Estimates, from a fitted model

ML-estimated volume per atom [Å³]
MgH₄C₄O₄, 10.10
K₆Mn₂Si₉Bi₂O₂₆, 15.06
Cr2Te2P2H16C5O10, 11.09
rubidium silver vanadium oxide RbAg₁₁V₄O₁₆, 14.79
Ba₃TiBe₂Si₂As₆O₂₀, 14.71
Rb₂Ge₃VO₉, 14.97
SbO₇BrF₆, 15.46
MnFe₃ intermetallic, 11.93